Task: estimate the ML-r²SCAN+rVV10 result for the TaSe2/ML SnS2 junction.
Answer: unrelaxed work of separation 0.24 J/m²

Q: What does ML-r²SCAN+rVV10 give for monolayer MoS2 on Cu3Au(111)?
A: The unrelaxed work of separation is 0.84 J/m².

Task: estimate the ML-r²SCAN+rVV10 result for monolayer MoSSe (Se side down) on MoSi2(110).
Answer: unrelaxed work of separation 0.77 J/m²

Task: estimate the ML-r²SCAN+rVV10 result for the Ta2Se/ML MoTe2 junction.
Answer: unrelaxed work of separation 0.34 J/m²